Approximate values: calculated results with some random noise added.

For Ge solute in Ti at 850 K, the free energy of grain boundary segregation expected from approximate r²SCAN is about -0.08 eV.
For Sn in Cu at 650 K, approximate r²SCAN gives the free energy of grain boundary segregation as -0.60 eV.
Within the approximate r²SCAN approximation, the free energy of grain boundary segregation for F solute in Pt at 600 K takes the value about -0.7 eV.
For a system consisting of Zr solute in Ag at 700 K, the approximate r²SCAN free energy of grain boundary segregation is -0.14 eV.
Within the approximate r²SCAN approximation, the free energy of grain boundary segregation for Cd solute in Ti at 900 K takes the value -0.35 eV.
Method: approximate r²SCAN; property: free energy of grain boundary segregation; structure: Pb-doped hcp-Co at 850 K; value: -0.75 eV.
If approximate r²SCAN is used for Zr solute in W at 650 K, the resulting free energy of grain boundary segregation is about -1.07 eV.
Turning to Bi in hcp Co at 600 K, the approximate r²SCAN free energy of grain boundary segregation amounts to about -0.51 eV.
For Rh solute in Pd at 900 K, the free energy of grain boundary segregation expected from approximate r²SCAN is about -0.2 eV.
